Estimates, from a fitted model

# ML-estimated shear modulus [gigapascals]; ML-estimated formation enthalpy per atom [eV atom⁻¹]; ML-estimated thermal conductivity [W m⁻¹ K⁻¹]; ML-estimated average atomic volume [Å³ per atom]
europium cadmium antimonide (Eu2CdSb2) 24.5, -1.0, 0.96, 31.0
Cu2Ga0.2Ge0.8Se3 23.2, -0.33, 1.66, 21.7
CsAg3Bi2I3Br7 7.3, -0.74, 0.167, 34.2
Sr4Ge2O7(OH)2 (Cmc2_1, no. 36) 36.0, -2.5, 2.10, 13.93
tin germanide (Sn0.32Ge0.68) 36.1, 0.02, 10.1, 26.1
calcium tin phosphide (CaSnP2) 19.7, -0.64, 4.46, 25.7
Ti3Al1.1B1.44Cl0.36 100, -0.77, 23.4, 13.85
SbP 28.2, -0.04, 9.2, 23.9
Ce-Sn-Ir compound Ce2SnIr2 38.2, -0.8, 6.5, 22.4
BaFe(SiO3)2 40.7, -2.9, 2.18, 13.35
cobalt selenide (Co3Se) 45.1, -0.09, 3.94, 12.94
Mg6Tl2Bi4Sb5 14.6, -0.27, 4.41, 28.8
gold manganese copper arsenide (Au2Mn3Cu9As7) 28.8, -0.11, 7.4, 15.61
MgSiN2Yb0.0188Lu0.0012O0.03 107, -1.4, 18.7, 10.75
potassium yttrium oxide (KYO2) 55, -3.1, 6.6, 15.93
rubidium strontium magnesium fluoride (Rb4Sr3MgF12) 26.3, -3.7, 1.65, 17.68
Se0.3Zr0.7Mo0.94 73, -0.46, 11.7, 17.94
BeBF 43.1, -1.5, 21.2, 9.39
zirconium titanium carbide (Zr0.97Ti0.03C0.94) 167, -1.1, 30.3, 13.20
Sm2W4O11 72, -2.6, 3.79, 12.63
lanthanum zirconium titanium oxide (La6Zr6Ti2O25) 76, -3.7, 1.52, 13.49
Zr0.824Te2P0.206 20.1, -0.8, 1.15, 28.8
Dy-Pd-Mg compound Dy5Pd2Mg4 21.1, -0.45, 10.9, 24.9
B2Nb5Ge 145, -0.65, 33.1, 14.33